Surrogate-model predictions for real and hypothetical materials

tetragonal LaNiRuGa₂ in P4/nmm, No. 129; ML-r²SCAN; elastic tensor component C12 78 GPa
MgSnSbAs in Cc; ML-r2SCAN+rVV10; elastic tensor component C12 30 GPa
orthorhombic CaNiRh₃Au in Pmmm, No. 47; ML-r²SCAN; elastic tensor component C12 114 GPa
hexagonal Fe₃GaTe₂ in P6₃/mmc, No. 194; ML-r²SCAN; elastic tensor component C12 37 GPa
orthorhombic ZrPo₅ in Cmcm, No. 63; ML-r2SCAN+rVV10; elastic tensor component C12 9 GPa
monoclinic PtSeS in C2/m, No. 12; ML-r2SCAN+rVV10; elastic tensor component C12 21 GPa
Ba3Ge2Si2 in Immm; ML-r²SCAN; elastic tensor component C12 25 GPa
orthorhombic YRh₂Ga₃ in Cmcm, No. 63; ML-r²SCAN; elastic tensor component C12 94 GPa
orthorhombic SrAg₃Al₂ in Pnma, No. 62; ML-r²SCAN; elastic tensor component C12 47 GPa
CaCu4Ga2 in P42/mnm; ML-r²SCAN; elastic tensor component C12 73 GPa
LaAgSn in P63/mmc; ML-r²SCAN; elastic tensor component C12 52 GPa
Eu5In2Sb6 in Pbam; ML-r2SCAN+rVV10; elastic tensor component C12 24 GPa
trigonal Hf₃Al₂S₄ in P3m1, No. 156; ML-r2SCAN+rVV10; elastic tensor component C12 63 GPa
hexagonal HfZn in P-62m, No. 189; ML-r²SCAN; elastic tensor component C12 82 GPa
monoclinic YMg₁₁Ni in C2/m, No. 12; ML-r²SCAN; elastic tensor component C12 24 GPa
Ag2MgRh4Au3 in P-4m2; ML-r²SCAN; elastic tensor component C12 127 GPa
tetragonal Al₂SiTe in I-42d, No. 122; ML-r2SCAN+rVV10; elastic tensor component C12 46 GPa
tetragonal Ba₂Ti₂As₂OF₂ in I4/mmm, No. 139; ML-r²SCAN; elastic tensor component C12 58 GPa
tetragonal As₂Se₂S in I4₁md, No. 109; ML-r2SCAN+rVV10; elastic tensor component C12 15 GPa
orthorhombic Sc₆Zn₅In in Immm, No. 71; ML-r²SCAN; elastic tensor component C12 55 GPa
Sr3CaTe4 in Cmmm; ML-r2SCAN+rVV10; elastic tensor component C12 13 GPa
triclinic BiCuW₂O₈ in P-1, No. 2; ML-r²SCAN; elastic tensor component C12 68 GPa
hexagonal Zr₂AuN in P6₃/mmc, No. 194; ML-r²SCAN; elastic tensor component C12 104 GPa
tetragonal Ca₂Ni₄ZnAs₃ in P-4m2, No. 115; ML-r²SCAN; elastic tensor component C12 51 GPa